Estimated by a model fitted to DFT

* monoclinic HfO2 in P21/c, Mg on Hf's site next to interstitial Mn: estimated HSE (remark: shallow levels aren't counted) trap level E$_{t}$ − E$_{v}$ (0/-1) 3.38 eV